Estimates for ideal, clean interfaces

| compound | method | remark | work of separation [J/m²] |
|---|---|---|---|
| fluorite CaF2(110) on a perovskite GdGaO3(100) substrate | ML-estimated r2SCAN+rVV10 | - | 1.62 |
| Fm-3m Th(111) on Pm-3m LaB6(111) | ML-estimated r2SCAN+rVV10 | - | 2.43 |
| hexagonal Ru(10-10) on a hexagonal TiB2(10-11) substrate | ML-estimated r2SCAN+rVV10 | - | 5.32 |
| hexagonal Zr(10-10) on a tetragonal Nb5Se4(100) substrate | ML-estimated r2SCAN+rVV10 | - | 2.05 |
| cubic Ni3Ge(111) on a fcc Cu(110) substrate | ML-estimated r2SCAN+rVV10 | - | 3.17 |
| body-centered tetragonal In(101) on an orthorhombic Cu2SnTe3(101) substrate | ML-estimated r2SCAN+rVV10 | - | 0.73 |
| C15 YPt2(111) on a L12 VIr3(111) substrate | ML-estimated r2SCAN+rVV10 | - | 4.26 |
| trigonal HfS2(0001) on a cubic PbTe(100) substrate | ML-estimated r2SCAN+rVV10 | - | 0.33 |
| I4/mcm TiSb2(101) on Fm-3m Ni(100) | ML-estimated r2SCAN+rVV10 | - | 3.2 |
| skutterudite IrAs3(100) on an orthorhombic OsP2(101) substrate | ML-estimated r2SCAN+rVV10 | - | 2.25 |
| hexagonal LaCu2(10-11) on a hexagonal LaSeF(10-12) substrate | ML-estimated r2SCAN+rVV10 | this method failed a lab check: work of separation | 1.53 |
| orthorhombic KAuO2(011) on an orthorhombic V2MoO8(010) substrate | ML-estimated r2SCAN+rVV10 | - | 0.98 |
| orthorhombic SrNbO3(100) on a tetragonal Cr5B3(001) substrate | ML-estimated r2SCAN+rVV10 | - | 3.02 |
| P63/mmc Sm(0001) on I41/amd TiO2(101) | ML-estimated r2SCAN+rVV10 | this method failed a lab check: work of separation | 2.48 |
| tetragonal Ni2B(101) on a trigonal Se(10-10) substrate | ML-estimated r2SCAN+rVV10 | this method failed a lab check: work of separation | 2.19 |
| fcc Co(111) on a Ruddlesden-Popper Ba2ZrS4(101) substrate | ML-estimated r2SCAN+rVV10 | this method failed a lab check: work of separation | 1.12 |
| tetragonal PbTiO3(100) on a stannite Cu2CdSnTe4(001) substrate | ML-estimated r2SCAN+rVV10 | - | 0.56 |
| Fm-3m NiSi2(110) on I-42d AgInSe2(101) | ML-estimated r2SCAN+rVV10 | this method failed a lab check: work of separation | 0.92 |
| Pnma HfSi(001) on I4/mmm TaNi2(110) | ML-estimated r2SCAN+rVV10 | - | 3.7 |
| MoSi2-type TaNi2(001) on an orthorhombic RuSb2(101) substrate | ML-estimated r2SCAN+rVV10 | this method failed a lab check: work of separation | 3 |
| ε-Cu15Si4(100) on a tetragonal ThOTe(001) substrate | ML-estimated r2SCAN+rVV10 | this method failed a lab check: work of separation | 0.8 |
| Pm-3m UO3(110) on Pnma YAlO3(100) | ML-estimated r2SCAN+rVV10 | - | 1.38 |
| P63/mmc Tc(10-11) on Im-3m Ta(110) | ML-estimated r2SCAN+rVV10 | - | 5.79 |
| cubic SrHg(100) on a cubic LaRu2(100) substrate | ML-estimated r2SCAN+rVV10 | - | 2.3 |